1. Ta6RuPt5 (space group Immm): ML-r2SCAN width of hyperbolic range 0.000 eV
2. SrAgSi2 (space group P21/m): ML-r2SCAN width of hyperbolic range 0.043 eV